These calculated values have been blurred a little, so none is exact.

Approximate r2SCAN | Ge replacing Al or In at the interface of In₀.₅Al₀.₅As grown on InP(001) (0.72 × 10¹⁴ atoms per square centimeter) | interfacial segregation energy relative to bulk In₀.₅Al₀.₅As | about 0.00 eV
Checked the approximate HSE06 metastable (-/2-) charge transition level below the CBM for the germanium-zirconium pair (Ge_La–Zr_La) in hexagonal La₂O₃ (P-3m1) and got about 1.3 eV.
Checked the approximate r2SCAN lowest total energy found for defects 2.52 Å apart minus that of the nearest pair in the 0 charge state for the germanium-tin pair (Ge_C–Sn_C) in C (Fd-3m) (remark: Ge_C–Sn_C(0) may not be converged) and got -3.8 eV.
The approximate r2SCAN migration energy (E_m) parallel to [0 1 0] for interstitial sodium (Naᵢ) diffusion in β-Ga₂O₃ (q=+1) is about 0.10 eV.
Result for vacancy-mediated gallium diffusion on the ruthenium sublattice in Ru, approximate r2SCAN level, vacancy formation energy E_f: 2.78 eV.
Applied to vacancy-mediated scandium diffusion on the zinc sublattice in zinc telluride (ZnTe) (q=-1), approximate r2SCAN gives the peak energy of the highest guest-atom jump as about 0.9 eV.
Q: What is the approximate r²SCAN+rVV10 with HSE06 band edges VBO (HfSe₃ − WSi₂N₄) for a WSi₂N₄/HfSe₃ heterobilayer (remark: this method failed a lab check: barrier for holes)? A: about 0.25 eV.
Entry for the InₓAl₁₋ₓAs (x = 0.0625)/InAs interface on InP(001): approximate HSE06+SOC CBO (InAs − In₀.₀₆₂₅Al₀.₉₃₇₅As) = -0.90 eV.
